Compound, Symmetry, System, Functional, Result
Pt8Y2Al, #123, -, ML-r2SCAN meta-GGA, transverse sound speed 2.09 km/s
AgY5S8, #216, T = 300 K, ML-r²SCAN+rVV10, four phonon percent of heat carrying phonons scattering 9.7